According to ML-r2SCAN+rVV10, amorphous Zr57Si22Y21 oxide (remark: a learned potential made the glass) has an E_form of -3.6 eV/atom.

At the ML-r2SCAN+rVV10 level, melt-quenched amorphous ScZrHfOx (Sc:Zr:Hf = 50:26:24) (remark: a learned potential made the glass) shows an E_form of -3.7 eV/atom.

At the ML-r2SCAN level, a-Fe–Hf–P (81 at.% Fe, 10 at.% Hf and 9 at.% P) (remark: a learned potential made the glass) shows an E_form of 0.0 eV/atom.

According to ML-r2SCAN+rVV10, amorphous Ti59La27Ge14 oxide (remark: a learned potential made the glass) has an E_form of -3.3 eV/atom.

At the ML-r2SCAN level, a-Fe–Cr–P (51 at.% Fe, 41 at.% Cr and 8 at.% P) (remark: a learned potential made the glass) shows an E_form of 0.2 eV/atom.

According to ML-r2SCAN+rVV10, melt-quenched amorphous AlSiPOx (Al:Si:P = 44:42:14) (remark: a learned potential made the glass) has an E_form of -3.0 eV/atom.

At the ML-r2SCAN+rVV10 level, amorphous Hf46Si28Ba16Te10 oxide (remark: a learned potential made the glass) shows an E_form of -3.2 eV/atom.

According to ML-r2SCAN+rVV10, amorphous As43Sb20Zr12Te25 (remark: a learned potential made the glass) has an E_form of -0.1 eV/atom.